Machine-learning estimates, not calculations

| formula | space group | case | theory | remark | result |
|---|---|---|---|---|---|
| MgO | Fm-3m | nearest-neighbour pair of a vacancy on the O sublattice and the Mn_i defect | estimated HSE06 | - | binding energy (positive if they attract) (v_O(0) + Mn_i(0) → v_O–Mn_i(0)) 1.05 eV |
| monoclinic HfO2 | - | nearest-neighbour pair of a single Cu interstitial and a single Cu interstitial | ML-estimated HSE06 | - | binding energy of the neutral pair 1.31 eV |
| germanium | - | S occupying one Ge site directly beside an extra O atom between lattice sites | surrogate HSE06 | - | complex binding energy for total charge +1 0.47 eV |
| alpha-quartz GeO2 | P3121 | Hf on Ge's site next to interstitial Na | ML-predicted HSE06 | - | fixed-charge binding energy for Hf_Ge(0) + Na_i(-1) → Hf_Ge–Na_i(-1) 0.59 eV |
| zinc-blende ZnSe | - | Sn on Zn's site next to interstitial H | ML-estimated HSE06 | - | binding energy (positive if they attract) (between neutral defects) 1.1 eV |
| bixbyite In2O3 | Ia-3 | F_O substitutional defect directly beside substitutional S on the O site | estimated HSE06 | shallow levels aren't counted | transition level above valence band (+3/+1) 1.23 eV |
| wurtzite AlN | - | first-neighbour pair formed by the Li-on-Al substitution and Cl at an interstitial site | surrogate HSE06 | - | binding energy when E_F lies at the conduction band's bottom -0.26 eV |
| hexagonal GaN | - | complex of a Cr atom at an interstitial site and a F interstitial | ML-estimated HSE06 | - | charge-neutral pair binding energy 3.1 eV |
| tetragonal SrTiO3 | - | N interstitial beside As replacing an O atom | ML-predicted HSE06 | shallow levels aren't counted | ε(+8/+7) − E_V 0.69 eV |
| bulk 2H-MoS2 | - | nearest-neighbor pair of silicon on the molybdenum site and substitutional phosphorus on the sulfur sublattice | ML-predicted HSE06 | - | reaction energy gain for P_S(-1) + Si_Mo(-1) → P_S–Si_Mo(-2) -0.15 eV |
| zinc-blende InP | F-43m | Ta at a site normally held by In with a single Cu atom replacing In as its nearest neighbour | ML-predicted HSE06 | - | E_B (neutral) 2.63 eV |
| β-Ga2O3 | - | Ti on Ga's site next to interstitial Ga | ML-HSE06 | shallow levels aren't counted | +3/+1 ionization level above the VBM 3.63 eV |